Estimates, from a fitted model

Columns: ML-estimated highest zone-centre phonon frequency [cm-1]; ML-estimated polycrystalline shear modulus [GPa]; ML-estimated modulus of compression [gigapascals]; ML-estimated formation enthalpy [eV/atom]
orthorhombic BaCu2Fe(VO4)3 [Imma] is 951, 37, 80, -2.15
GeC0.6Se0.4 is 914, 28, 41, 0.17
Nd1.8La0.2O3 is 543, 53, 140, -3.73
tetragonal Cs2Al2Cl6 [I4/m] is 425, 7.7, 16, -1.92
trigonal Li2PdC2 [P-3m1] is 1943, 28, 53, -0.10
Rb2Pb0.9Sn0.1Br6 is 198, 6.1, 13, -1.33
thallium iron trichloride is 290, 11, 25, -1.18
Cs2CaReCl8 is 354, 7.4, 16, -1.85
K5P4RhS14 is 617, 9, 16, -0.85
Ge2Si is 431, 57, 80, -0.04
Ba2Zn0.2Cd0.8WO6 is 844, 58, 130, -2.65
Ni2O6SbSm is 710, 78, 170, -2.09
Lu0.92Yb0.08H1.96N0.02 is 1291, 51, 79, -0.73
CsC3 is 2410, 9, 22, 0.11
Hg0.75Be0.25F2 is 677, 15, 62, -2.07
TmAl3As4 is 376, 33, 68, -0.77